Machine-learning estimates, not calculations

Within ML-r2SCAN, Be interstitial migration in zircon-type ZrSiO4 (I4_1/amd, #141) (q=+2) is found to have a migration barrier of 0.35 eV.
Fe interstitial migration in wurtzite GaN (P6_3mc, #186) (q=0) was studied in ML-predicted HSE06, where its migration barrier equals 0.98 eV.
Within ML-estimated HSE06, Si interstitial migration in fluorite-type CaF2 (Fm-3m, #225) (q=+4) is found to have a migration barrier of 2.45 eV.
Within ML-HSE06, Ni interstitial migration in 3C-SiC (F-43m, #216) (q=+1) is found to have a migration barrier of 1.68 eV.
Vacancy-mediated Y diffusion on the Hf sublattice in monoclinic HfO2 (P2_1/c, #14) (q=-5) was studied in ML-predicted r2SCAN, where its migration barrier equals 2.66 eV.
Within estimated r2SCAN, W migration by the interstitial mechanism in ZrO2 (P21/c) (monoclinic, charge +3) is found to have a migration barrier of 2.6 eV.
Cd interstitial migration in hexagonal La2O3 (P-3m1, #164) (q=0) was studied in ML-estimated HSE06, where its migration barrier equals 0.75 eV.
Br interstitial migration in rutile GeO2 (P4_2/mnm, #136) (q=+3) was studied in ML-estimated r2SCAN, where its migration barrier equals 1.36 eV.
Br interstitial migration in rhombohedral AlLaO3 (R-3c, #167) (q=-1) was studied in ML-predicted HSE06, where its migration barrier equals 1.23 eV.
Within ML-estimated r2SCAN, Sb migration by the interstitial mechanism in BAs (F-43m) (zinc-blende, charge +1) is found to have a migration barrier of 1.89 eV.
Within estimated r2SCAN, vacancy-mediated Te diffusion on the O sublattice in wurtzite ZnO (P6_3mc, #186) (q=+1) is found to have a migration barrier of 2.6 eV.
Within ML-r2SCAN, O interstitial migration in zinc-blende AlAs (F-43m, #216) (q=0) is found to have a migration barrier of 2.14 eV.
Within surrogate r2SCAN, vacancy-mediated Sb diffusion on the Al sublattice in corundum Al2O3 (R-3c, #167) (q=-1) is found to have a migration barrier of 2.58 eV.
Within surrogate r2SCAN, vacancy-mediated Mo diffusion on the Ag sublattice in fcc Ag (Fm-3m, #225) is found to have a migration barrier of 0.83 eV.
Within surrogate r2SCAN, Sn interstitial migration in β-Si3N4 (P6_3/m, #176) (q=+4) is found to have a migration barrier of 0.55 eV.
Sb interstitial migration in diamond-cubic Si (Fd-3m, #227) (q=0) was studied in ML-estimated r2SCAN, where its migration barrier equals 0.75 eV.
Within surrogate r2SCAN, Co migration by the interstitial mechanism in Sc2O3 (Ia-3) (bixbyite, charge +2) is found to have a migration barrier of 1.43 eV.
Vacancy-mediated Te diffusion on the C sublattice in diamond-cubic C (Fd-3m, #227) (q=+1) was studied in surrogate HSE06, where its migration barrier equals 10.94 eV.
Vacancy-mediated P diffusion on the Se sublattice in zinc-blende ZnSe (F-43m, #216) (q=+1) was studied in ML-predicted r2SCAN, where its migration barrier equals 1.63 eV.
As migration by the interstitial mechanism in ZnS (F-43m) (zinc-blende, charge +1) was studied in surrogate r2SCAN, where its migration barrier equals 0.8 eV.
Within estimated HSE06, S interstitial migration in cuprite Cu2O (Pn-3m, #224) (q=-2) is found to have a migration barrier of 0.39 eV.
Ga migration by the interstitial mechanism in YF3 (Pnma) (orthorhombic, charge +3) was studied in ML-predicted r2SCAN, where its migration barrier equals 1.58 eV.
Within estimated r2SCAN, vacancy-mediated Si diffusion on the O sublattice in β-Ga2O3 (C2/m, #12) (q=0) is found to have a migration barrier of 3.07 eV.
Vacancy-mediated Lu diffusion on the Mg sublattice in rock-salt MgO (Fm-3m, #225) (q=-1) was studied in surrogate HSE06, where its migration barrier equals 3.08 eV.